Mg2ZnN2 (No. 2) | ML-r2SCAN | predicted bandgap 1.06 eV
Nd2Ga6NiRh (No. 139) | ML-r2SCAN (remark: 4f levels left out) | predicted bandgap 0.00 eV
Li2NiSi2 (P-3m1) | ML-r2SCAN | predicted bandgap 0.00 eV
SiGeIr2Ru2O12 (No. 99) | ML-r2SCAN | predicted bandgap 0.00 eV
Au2SiO3 (No. 1) | ML-r2SCAN | predicted bandgap 0.53 eV
Hf2ZrIn8Ga3Fe9 (No. 156) | ML-r2SCAN | predicted bandgap 0.00 eV
K3Bi3US8 (R-3m) | ML-r²SCAN+rVV10 | predicted bandgap 0.87 eV
CuCoSnSe4 (No. 144) | ML-r2SCAN | predicted bandgap 0.30 eV